Predictions of a model fitted to DFT:

glassy La₂₁.₅Si₁₁.₁Ta₅.₇O₄₇.₅N₁₄.₂ by ML-r²SCAN (remark: a learned potential made the glass) -> predicted gap with tail states 3.22 eV
glassy Sb-Se-Te-Si (21 at.% Se, 19 at.% Te and 8 at.% Si, balance Sb) by ML-r2SCAN+D3 (remark: a learned potential made the glass) -> predicted gap without tail states 1.10 eV
glassy Se-As-Sb (39 at.% As and 5 at.% Sb, balance Se) by ML-HSE06 (remark: a learned potential made the glass) -> predicted gap without tail states 2.11 eV
glassy Se-Si (12 at.% Si, balance Se) by ML-HSE06 (remark: a learned potential made the glass) -> predicted gap without tail states 2.39 eV
glassy Te-Ge-Si-Se-As (13 at.% Ge, 10 at.% Si, 9 at.% Se and 8 at.% As, balance Te) by ML-r2SCAN+D3 (remark: a learned potential made the glass) -> predicted gap without tail states 1.10 eV
amorphous Ge60Sc35Al5 oxide by ML-HSE06 (remark: a learned potential made the glass) -> predicted gap with tail states 4.86 eV
glassy strontium magnesium lanthanum oxide (Sr₀.₅₉Mg₀.₃₄La₀.₀₇O₁.₀₃₅) by ML-r²SCAN (remark: a learned potential made the glass) -> predicted gap with tail states 3.10 eV
glassy Al₄₀.₅Ba₃O₄₁.₈N₁₄.₇ by ML-HSE06 (remark: a learned potential made the glass) -> predicted gap with tail states 3.94 eV